Estimates, from a fitted model

# ML-estimated highest phonon frequency [cm⁻¹]; ML-estimated average atomic volume [Å³]; ML-estimated bulk modulus K [GPa]; ML-estimated Debye temperature [K]; ML-estimated thermal conductivity [W/(m K)]
ZrSiTe4, 390 30 27 183 1.18
Li2Te5MoO19, 920 12.3 73 418 2.92
In8S8.72Te6.28, 310 27 34 195 1.18
Sr2GaClO3, 640 15.9 90 389 2.80
LiGa2O5, 810 10.1 120 533 6.3
RbZnAs3O9, 990 14.9 50 342 2.24
monoclinic HfGa2O5 (P2_1/c, #14), 840 11.3 170 489 5.5
Li2SeCl6, 380 23 18 219 0.91
KMnC2, 1500 17.5 48 351 8.9
P42/mnm Mg0.8Cu0.2F2, 590 10.8 90 578 5.4
R32 LuAl3(BO3)4, 1400 8.9 200 703 7.2
GaPrPt, 200 21 100 202 8.9
orthorhombic Mg2SnSe4 (Pnma, #62), 300 25 43 242 1.28
YAg0.9Cu0.1Sb2, 170 24 72 242 19.0
Zn2FeSbO6, 720 10.7 190 525 5.3
Rb3Hf2Sn6I8Br15, 210 37 14 115 0.268